Output of a DFT surrogate for real and hypothetical materials (not first-principles results)

When a K_Ba center in double perovskite Ba2InNbO6 is calculated with ML-DD-RSH-CAM (remark: further charges may be stable), the trap level Et − Ev (0/+) is 1.10 eV.
When F on O's site in CeTh6ZrO16 [R-3m] is calculated with ML-r2SCAN with HSE06 band edges (remark: further charges may be stable), the trap level Et − Ev (0/+) is 2.83 eV.
When a F_S center in Ge1 S2 [I-42d] is calculated with ML-r2SCAN with HSE06 band edges (remark: further charges may be stable), the trap level Et − Ev (0/+) is 1.79 eV.
When a S_Zn center in Be1 S4 Zn3 [P-43m] is calculated with ML-DFT-HSE06 (remark: further charges may be stable), the trap level Et − Ev (0/+) is 0.84 eV.